1. tetragonal Ca4YIn5 [P4/mmm]: ML-r²SCAN volume-normalised absorption cross-section of a small spherical particle in water over 700–1350 nm 6.44 μm²/μm³
2. NiSi(BO3)2 [R-3]: ML-r²SCAN energy separation between the two highest valence bands 0.028 eV